{"formula": "TaSi2 on Ge(111)", "xc": "ML-r2SCAN with HSE06 band edges", "remark": "this method failed a lab check", "Schottky barrier height for electrons [eV]": 0.6}
{"formula": "Dy2O2S", "sg": "P-3m1", "xc": "ML-r²SCAN", "high-frequency dielectric constant": 4.7}
{"formula": "Be2V2O7", "sg": "Amm2", "case": "(010) face", "xc": "ML-r²SCAN", "ionization potential [eV]": 8.3}
{"formula": "CaAlAsO", "sg": "P6_3mc", "xc": "ML-r2SCANh", "static relative permittivity": 11}